Surrogate-model predictions for known or invented materials.

CaMn2P2 (No. 139)
functional: ML-r2SCAN
rigidity modulus: 32 GPa

AlSb/In0.0625Al0.5Ga0.4375Sb on a (001) In0.25Al0.75Sb substrate
functional: ML-HSE06 + SOC
remark: this method failed a lab check
conduction band step from AlSb to In0.0625Al0.5Ga0.4375Sb: -0.2 eV

AlFeAgTe3 (No. 122)
functional: ML-r2SCAN+rVV10
estimated bandgap energy: 0.6 eV

Ca2ScAlSe5 (No. 1)
functional: ML-r2SCAN+rVV10, without spin-orbit coupling, over all directions
electron effective mass: 0.7 mₑ